{"compound": "HgNiO2", "space_group": "#194", "method": "ML-r²SCAN+U", "log-log slope of magnetic moment versus volume": 0.24}